# Estimates from a network trained on simulations for materials that may not exist (not first-principles results)

[ML-r2SCAN] GaAl3Sc8La4Si4 (#115): Im ε_inter at ħω = 0.5 eV = 41.4